Estimated by a model fitted to DFT

[estimated HSE06] HfZrO4 (Pc), Sc_Hf substitutional defect next to Ga occupying one Zr site, an ordered alloy: charge-conserving binding energy for Ga_Zr(-1) + Sc_Hf(-1) → Ga_Zr–Sc_Hf(-2) = -0.07 eV
[ML-HSE06] zinc-blende BAs, Ni_B-V_B pair: charge-conserving binding energy for Ni_B(-1) + v_B(-2) → Ni_B–v_B(-3) = 0.15 eV
[ML-predicted HSE06] α-Al2O3, substitutional La on the Al site with Ga occupying one Al site as its nearest neighbour: energy released by the reaction Ga_Al(0) + La_Al(0) → Ga_Al–La_Al(0) = 0.1 eV
[estimated HSE06] MgO (Fm-3m), nearest-neighbour configuration of P at a site normally held by O and P substituting for Mg: pair binding energy for a Fermi level at mid-gap = 3.32 eV
[surrogate HSE06] beta-Si3N4 (P63/m), Ga on the Si sublattice immediately neighbouring the Sc_Si substitutional defect: binding energy (Fermi level at mid-gap) = -0.71 eV
[surrogate HSE06] zinc-blende AlAs, F on As's site next to interstitial F: binding energy (positive if they attract) (between neutral defects) = 2.46 eV
[surrogate HSE06] bulk 2H-WSe2, N_Se substitutional defect with Sn substituting for W as its nearest neighbour: E_B (neutral) = 0.13 eV
[ML-estimated HSE06] wurtzite ZnO, F on O's site next to interstitial O: fixed-charge binding energy (q = +1) = 0.17 eV
[surrogate HSE06] diamond cubic Si (Fd-3m), nearest-neighbour configuration of one N atom in an interstitial position and Pt at a site normally held by Si: binding energy (positive if they attract) (Fermi level at mid-gap) = 1.47 eV
[estimated HSE06] diamond, nitrogen on the carbon site next to an extra, interstitial manganese atom: binding energy associated with N_C(0) + Mn_i(+1) → N_C–Mn_i(+1) = 2.96 eV
[surrogate HSE06] 4H-SiC (P63mc), Pt on C's site next to Si on C's site: binding energy associated with Pt_C(+2) + Si_C(0) → Pt_C–Si_C(+2) = 0.65 eV
[estimated HSE06] wurtzite AlN (P63mc), Fe on the Al sublattice and Sb at a site normally held by Al on neighbouring sites: binding energy for Fe_Al(-1) + Sb_Al(+2) → Fe_Al–Sb_Al(+1) = 1.27 eV